{"formula": "non-crystalline In₂O₃-Ta₂O₅-P₂O₅ (molar ratio 48:28:24)", "xc": "ML-r²SCAN", "remark": "a learned potential made the glass", "static dielectric constant ε0": 13.0}
{"formula": "interface between ZrIr₃ and ZnSe(001)", "xc": "ML-r²SCAN", "areal energy density of the interface [J m-2]": 0.66}
{"formula": "Co8 Ga1 Ge3 In1", "sg": "Amm2", "xc": "ML-r²SCAN", "bulk modulus B0 [GPa]": 152}
{"formula": "Sc17Ir6GdO36", "sg": "P1", "xc": "ML-HSE06", "predicted band gap Eg [eV]": 3.84}